Properties predicted by machine learning for known or invented materials

When CrVZr2Ba4S12 in R3m is calculated with ML-r2SCAN+U and HSE06, the high-frequency dielectric constant ε∞ is 8.1.

We ran ML-hybrid DFT (HSE06) on MnCsSe2 in C2/c and found that its high-frequency dielectric constant ε∞ is 5.13.

When Sr3Ge6O12N2 in P-3 is calculated with ML-hybrid DFT (HSE06), the high-frequency dielectric constant ε∞ is 3.14.

When CuRaBaTeO6 in P1 is calculated with ML-r2SCAN and HSE06, the high-frequency dielectric constant ε∞ is 4.02.